Predictions of a model fitted to DFT for materials that may not exist (not first-principles results).

We ran ML-r2SCAN+rVV10 on the β-Mo$_{2}$N(001)/orthorhombic NiSi(001) interface (remark: this method failed a lab check) and found that its work of separation is 3.22 J/m2.
When the orthorhombic MoO$_{3}$(100)/fcc Pd(111) interface is calculated with ML-r2SCAN+rVV10 (remark: this method failed a lab check), the work of separation is 1.02 J/m2.
When the cubic Si(111)/trigonal Sb$_{2}$Te(0001) interface is calculated with ML-r2SCAN+rVV10 (remark: this method failed a lab check), the work of separation is 1.17 J/m2.
We ran ML-r2SCAN+rVV10 on R-3m PdCoO2(01-12) on Pnma PtSi(011) (remark: this method failed a lab check) and found that its work of separation is 2.12 J/m2.